Crystal  Symmetry  Method  Birefringence (λ = 589 nm)
monoclinic RhTaO4  P2_1/c  ML-r²SCAN shifted to the HSE06 gap  0.206
orthorhombic Sm3Mn9Cu12Au4O32  Pnma  ML-r²SCAN shifted to the HSE06 gap  0.38
triclinic C12H11N3O7  P-1  ML-r²SCAN+rVV10 shifted to the HSE06 gap  0.48
trigonal CsCdIrBr6  P312  ML-r²SCAN+rVV10 shifted to the HSE06 gap  0.041
rhombohedral RbNpTe2  R-3m  ML-r²SCAN+rVV10 shifted to the HSE06 gap  0.74
triclinic Rb2Pt3TiI6Cl6  P-1  ML-r²SCAN shifted to the HSE06 gap  0.55
orthorhombic ordered In0.25Ga0.75N  Cmc2_1  ML-r²SCAN shifted to the HSE06 gap  0.028
triclinic BaZn(SeS4)2  P-1  ML-r²SCAN shifted to the HSE06 gap  0.44
Ba5SrNb2Pt2O15  I4/mmm  ML-r²SCAN shifted to the HSE06 gap  0.058
Mg2PO10  P21212  ML-r²SCAN+rVV10 shifted to the HSE06 gap  0.36
monoclinic Al5TcO5  C2/m  ML-r²SCAN shifted to the HSE06 gap  0.90
orthorhombic CdGeNP  I2_12_12_1  ML-r²SCAN shifted to the HSE06 gap  0.127